Within ML-r²SCAN, ZnCu₄Y₄Ca in No. 83 is found to have a plasma frequency ω_p of 3.28 eV.

Within ML-r2SCAN+rVV10, a-ZrO₂-ZnO-WO₃-Ga₂O₃ (molar ratio 37.6:30.1:24.7:7.5) (remark: a learned potential made the glass) is found to have a Young's modulus of elasticity of 84 GPa.

Within ML-r2SCAN+rVV10, Zr(0001) on RhSi(110) (FeSi structure) (remark: this method failed a lab check) is found to have an interfacial work of separation of 3.96 J m-2.

Ag₂LiPS₄ in No. 121 was studied in ML-r²SCAN, where its predicted E_g equals 2.06 eV.

Within ML-r2SCAN+rVV10, FeSn2(CO)6 in P-3 (remark: without LO-TO splitting) is found to have an ω_max(Γ) of 2007 cm⁻¹.

Within ML-r²SCAN, LuAsSe₃O₁₀ in No. 26 (at 300 kelvin) is found to have a k_L (no isotope scattering) of 1.20 W m⁻¹ K⁻¹.

Within ML-r²SCAN, Sn₂NiO₅ (001) in No. 52 (from the bulk band edges) is found to have a valence band maximum below the vacuum level of 6.89 eV.

Within ML-r²SCAN, the Au₃Pt/a-ZrO₂ interface (remark: a learned potential made the glass) is found to have a rigid work of separation of 0.69 J m-2.

a-HfO₂-Al₂O₃-SiO₂ (molar ratio 60.1:22.7:17.2) was studied in ML-r2SCAN+rVV10 (remark: a learned potential made the glass), where its Young's modulus of elasticity equals 139 GPa.

ordered BeS₀.₈Se₀.₂ in No. 82 was studied in ML-HSE, where its predicted E_g equals 3.94 eV.

Within ML-HSE, VGaO₄ in No. 14 is found to have a formation enthalpy of -2.22 eV/atom.

Bi₂Ca₂Se₅ in No. 164 was studied in ML-r2SCAN+rVV10, where its m_h* equals 0.69 m0.

Within ML-r²SCAN, AuPt₂Sr₅ in No. 140 is found to have a plasma frequency ω_p of 2.20 eV.

An O dopant on an As site in MgAs₄ in No. 92 was studied in ML-HSE (remark: further charges may be stable), where its E(+/0) - E_VBM equals 0.32 eV.

Zr5Ge3 on diamond(001) was studied in ML-r²SCAN, where its specific interface energy γ_i equals 3.64 J m-2.

RuK₂H₄ in No. 136 was studied in ML-r²SCAN, where its static dielectric constant equals 7.2.